# Predictions of a model fitted to DFT for materials that may not exist (not simulated directly)

When ZrTa2N3 (P-3m1) is calculated with ML-r²SCAN, quasi-harmonic to first order, the r2SCAN-calculated average linear thermal expansivity at T = 300 K is 6.8 ppm/K.
When Sr2MgSnTe4 (I-4) is calculated with ML-r2SCAN meta-GGA, the modulus of rigidity (G) is 10.7 GPa.
When Au and Cu on each other's sites in Cu7Au (Fm-3m, no. 225) (charge: 0) is calculated with ML-r2SCAN meta-GGA, the energy cost of swapping two nearby atoms is -0.03 eV.
When the PdGa–alumina interface is calculated with ML-r2SCAN meta-GGA (remark: a learned potential made the glass), the unrelaxed W_sep is 0.74 J/m^2.
When CaPm30PtN30 (Ibca) is calculated with ML-r²SCANh, the E_form is -1.65 eV per atom.
We ran ML-r²SCAN+rVV10 on melt-quenched amorphous InSbTe (atomic ratio In:Sb:Te = 20:15:65) (remark: a learned potential made the glass) and found that its Young's modulus is 22.8 GPa.
When TmIn3(111) [Pm-3m] deposited on scandium niobate (010) [P2/c] is calculated with ML-r²SCAN+rVV10 (remark: this method failed a lab check), the interfacial work of separation is 1.01 J/m^2.
We ran ML-r2SCAN meta-GGA on a (331) slab of Nb5PdGe2 (F-43m, no. 216) and found that its workfunction is 4.00 eV.